Machine-learning estimates, not calculations

The Cu_i defect next to Cd at a site normally held by Hf in HfO2 (Pca21) was studied in ML-HSE06, where its binding energy in the neutral charge state equals 6.63 eV.

The V_Zr-V_Zr complex in monoclinic ZrO2 was studied in estimated HSE06, where its complex binding energy for total charge -1 equals 1.31 eV.

Within surrogate HSE06, the gallium vacancy beside iodine in place of one oxygen atom in InGaZnO4 (P2/m) (an ordered alloy) is found to have a binding energy (positive if they attract) (I_O(+1) + v_Ga(0) → I_O–v_Ga(+1)) of 3.64 eV.

Within ML-estimated HSE06, a nearest-neighbor pair of a silicon vacancy and substitutional zirconium on the hafnium sublattice in hafnon, HfSiO4 is found to have a binding energy (positive if they attract) (Fermi level at the conduction band's bottom) of -0.74 eV.

The 1NN complex of the Be_i defect with the Ca-on-Cu substitution in cuprite Cu2O was studied in ML-HSE06, where its energy released by the reaction Ca_Cu(+1) + Be_i(0) → Ca_Cu–Be_i(+1) equals 0.65 eV.

A complex of a Br atom occupying a C site and C at a Si site in 4H-SiC was studied in estimated HSE06, where its binding energy of the pair in charge state +3 equals 1.38 eV.

The Ga_B-Mo_B pair in zinc-blende BAs was studied in ML-estimated HSE06, where its pair binding energy for a Fermi level at the valence band's top equals -0.06 eV.

Na on the Ga sublattice with Na substituting for Ga as its nearest neighbour in monoclinic Ga2O3 was studied in estimated HSE06, where its binding energy (positive if they attract) (Na_Ga(-2) + Na_Ga(-1) → Na_Ga–Na_Ga(-3)) equals -0.18 eV.